Machine-learning estimates, not calculations

P21/m ZrTe3(001) on Pm-3m BaSnO3(100)
functional: ML-estimated r2SCAN+rVV10
remark: this method failed a lab check: work of separation
ideal work of separation (W_sep): 0.47 J/m^2

P21/c MoO2(10-1) on I4/mmm In(101)
functional: ML-estimated r2SCAN+rVV10
ideal work of separation (W_sep): 0.84 J/m^2

Au(111) on top of ZrTe(101̄0)
functional: ML-estimated r2SCAN+rVV10
ideal work of separation (W_sep): 0.9 J/m^2

C2/m TiO(001) on P-6m2 ZrTe(11-20)
functional: ML-estimated r2SCAN+rVV10
ideal work of separation (W_sep): 1.83 J/m^2

YCu₅(112̄1) on top of RuTe₂(100)
functional: ML-estimated r2SCAN+rVV10
remark: this method failed a lab check: work of separation
ideal work of separation (W_sep): 2.27 J/m^2

IrO₂(100) on top of V₅Si₃(110)
functional: ML-estimated r2SCAN+rVV10
ideal work of separation (W_sep): 5.57 J/m^2

ScAl₃(100) on top of LiI(110)
functional: ML-estimated r2SCAN+rVV10
remark: this method failed a lab check: work of separation
ideal work of separation (W_sep): 0.44 J/m^2

Ti₅Si₄(101) on top of Mn₂Au(001)
functional: ML-estimated r2SCAN+rVV10
ideal work of separation (W_sep): 3.33 J/m^2

FeAl₃Si₂(110) on top of PdHg(110)
functional: ML-estimated r2SCAN+rVV10
ideal work of separation (W_sep): 2.17 J/m^2

Cu₂GeTe₃(121) on top of AlSb(110)
functional: ML-estimated r2SCAN+rVV10
remark: this method failed a lab check: work of separation
ideal work of separation (W_sep): 0.76 J/m^2

I4/mcm CoSn2(100) on Pm-3m ZrIr3(111)
functional: ML-estimated r2SCAN+rVV10
ideal work of separation (W_sep): 2.73 J/m^2

Nb₂O₅(100) on top of Sr₃V₂O₈(0001)
functional: ML-estimated r2SCAN+rVV10
ideal work of separation (W_sep): 0.95 J/m^2

Pd₂Ge(101̄0) on top of Rb₂O(111)
functional: ML-estimated r2SCAN+rVV10
remark: this method failed a lab check: work of separation
ideal work of separation (W_sep): 0.67 J/m^2

HoHg(110) on top of VP(101̄0)
functional: ML-estimated r2SCAN+rVV10
ideal work of separation (W_sep): 2.29 J/m^2

MoC(101̄0) on top of SnO₂(110)
functional: ML-estimated r2SCAN+rVV10
remark: this method failed a lab check: work of separation
ideal work of separation (W_sep): 1.59 J/m^2

Im-3m V(100) on Pn-3m SiC2N4(100)
functional: ML-estimated r2SCAN+rVV10
remark: this method failed a lab check: work of separation
ideal work of separation (W_sep): 2.9 J/m^2

cubic La(111) on top of Co₂Al₉(101)
functional: ML-estimated r2SCAN+rVV10
ideal work of separation (W_sep): 2.86 J/m^2

Zr₅Te₄(110) on top of CsAgO(110)
functional: ML-estimated r2SCAN+rVV10
remark: this method failed a lab check: work of separation
ideal work of separation (W_sep): 0.85 J/m^2

NiAl(110) on top of AgGaTe₂(110)
functional: ML-estimated r2SCAN+rVV10
remark: this method failed a lab check: work of separation
ideal work of separation (W_sep): 1.21 J/m^2

TbMg(110) on top of Lu(101̄0)
functional: ML-estimated r2SCAN+rVV10
ideal work of separation (W_sep): 2.05 J/m^2

Pt₂Ge(101̄1) on top of YB₂(101̄1)
functional: ML-estimated r2SCAN+rVV10
ideal work of separation (W_sep): 3.46 J/m^2

RbSmSe₂(0001) on top of CaZn₂As₂(0001)
functional: ML-estimated r2SCAN+rVV10
ideal work of separation (W_sep): 0.33 J/m^2

CaAg(010) on top of CuAl₂(101)
functional: ML-estimated r2SCAN+rVV10
ideal work of separation (W_sep): 1.76 J/m^2

Na(100) on top of NbAs(101)
functional: ML-estimated r2SCAN+rVV10
ideal work of separation (W_sep): 1.45 J/m^2

TaB₂(101̄2) on top of SrMg(110)
functional: ML-estimated r2SCAN+rVV10
ideal work of separation (W_sep): 2.32 J/m^2

P-6m2 ZrTe(11-20) on Pnma SrCaSi(001)
functional: ML-estimated r2SCAN+rVV10
remark: this method failed a lab check: work of separation
ideal work of separation (W_sep): 0.95 J/m^2

TiC(100) on top of Co₂MnSi(110)
functional: ML-estimated r2SCAN+rVV10
ideal work of separation (W_sep): 2.8 J/m^2

V₃Ge(110) on top of Hf₅Si₃(101̄0)
functional: ML-estimated r2SCAN+rVV10
ideal work of separation (W_sep): 4.65 J/m^2

GeSb₂Te₄(0001) on top of Cu₂SiS₃(010)
functional: ML-estimated r2SCAN+rVV10
ideal work of separation (W_sep): 0.27 J/m^2

AgScO₂(0001) on top of SnF₃(111)
functional: ML-estimated r2SCAN+rVV10
ideal work of separation (W_sep): 1.22 J/m^2

HfIr₃(111) on top of tetragonal MoO₂(101)
functional: ML-estimated r2SCAN+rVV10
ideal work of separation (W_sep): 3.39 J/m^2

Pm-3m YMg(100) on R-3m SrCN2(01-12)
functional: ML-estimated r2SCAN+rVV10
remark: this method failed a lab check: work of separation
ideal work of separation (W_sep): 1.07 J/m^2